# A fitted model's guesses for possibly hypothetical materials (not first-principles results)

Calculations on Rb2Pt(IO3)6 [R-3] with ML-r2SCAN meta-GGA yield a longitudinal elastic wave velocity (v_l) of 3.2 km/s.